Please note that all values here are machine-learned estimates of the indicated method's results, not actual calculations or measurements. Some random noise has been added.

The surrogate r2SCAN data give the impurity-modified work of separation for an overlayer of In(101) on lithium niobate-type LiNbO3(11-20) with 1.3e15 H atoms per square centimetre at the buried interface (remark: not checked against measurements) as about 0.0 J/m2.
[surrogate HSE06] The binding energy (neutral pair relative to its separate neutral parts, positive if bound) for an interstitial Ti atom and P on the Al sublattice in adjacent positions in the α-Al2O3 lattice is 3.6 eV.
Result for a single Nb interstitial at the interface of Si(001) with an overlayer of Au (remark: an idealized interface), surrogate r2SCAN level, minimum segregation energy (interface minus semiconductor interior, at the most favourable site): -1.6 eV.
As for the Hf_i defect sitting between the V2C film and the Si(001) surface (remark: an idealized interface), the interfacial segregation energy with surrogate r2SCAN comes out at about -3.08 eV.
For the relaxed interfacial work of separation for an overlayer of Ir(001) on ReO3(110) (rhenium trioxide structure) with O at 5.1 atoms per nm² at the buried interface (remark: this method has passed no lab check, and failed one on pairs that react), the surrogate r2SCAN+rVV10 value is 1.99 J/m2.
Note on the nearest-neighbour configuration of a single Ru interstitial and S substituting for N in wurtzite AlN: pair binding energy (neutral charge states, negative if unbound) with surrogate HSE06 is 0.7 eV.
In surrogate r2SCAN+rVV10, the relaxed work of separation (impurity left on the energetically preferred surface) associated with Nb(110) bonded to La2O3(0001) (A-type sesquioxide structure) with an amount of P equivalent to 0.42 ML in between (remark: this method failed a lab check: a work of adhesion's change between two substrates) is 1.6 J/m2.
With the surrogate HSE06 functional, the interstitial trapping energy for a complex of one vacancy and two N on adjoining lattice sites in Si (Fd-3m) with an interstitial Li atom attached (remark: all defects neutral) works out to 2.4 eV.
Note on In(101) on YF3(111) (β-YF3 structure) with 4.2 atoms of P per square nanometre where the two meet (remark: not checked against measurements): relaxed film-substrate work of separation with surrogate r2SCAN is 0.3 J/m².
Entry for Ca occupying one Mo site and Te at a site normally held by S on neighbouring sites in monolayer MoS2 (remark: all defects neutral): surrogate HSE06 pairwise binding energy = 0.4 eV.
This section concerns an extra Zr atom on the monolayer with a single H atom replacing S as its nearest neighbour in monolayer WS2, whose pair stabilization energy (energy saved by combining two neutral defects into a neutral complex) in surrogate HSE06 is 3.3 eV.
According to surrogate HSE06, the neutral complex binding energy for one Se atom in place of a host Ge atom and one Be atom in place of a host Ge atom side by side in germanium equals 2.0 eV.
Using surrogate r2SCAN, we find that the dopant segregation energy (positive if the dopant prefers the semiconductor interior to every interface site) for a substitutional Be atom at the boundary between Si(110) and a film of ScGe (CrB type) (remark: an idealized interface) is -2.16 eV.
With the surrogate r2SCAN functional, the segregation energy (minimum dopant energy over interface sites minus its energy within the semiconductor) for interstitial Al sitting between the La film and the Ge(001) surface (remark: an idealized interface) works out to -3.5 eV.
For Mo at an interstitial site in the interfacial region of amorphous ZrO1.71N0.19/SiGe3(001) (remark: an idealized interface; a learned potential made the glass), the interface segregation energy (referenced to the dopant inside the semiconductor, negative if the best interface site attracts it) at the surrogate r2SCAN level of theory is -1.08 eV.
The surrogate r2SCAN+rVV10 prediction for the interfacial work of separation (both surfaces relaxed, impurity retained by the one that binds it more strongly) of Au(111) on RhSi(001) (FeSi structure) with S impurities at 3.7e14 cm⁻² between them (remark: this method has passed no lab check, and failed one on pairs that react) is about 1.0 J/m2.
Turning to a vacancy whose nearest neighbours include four In in silicon after capturing a single Ti interstitial (remark: all defects neutral), the surrogate HSE06 binding energy of the added interstitial amounts to about 1.0 eV.
According to surrogate HSE06, the interstitial binding energy (relative to the existing neutral cluster and a distant neutral interstitial, positive if bound) for Cu at an interstitial site added to a vacant site bordered by four Si in substitutional positions in Ge equals 3.4 eV.
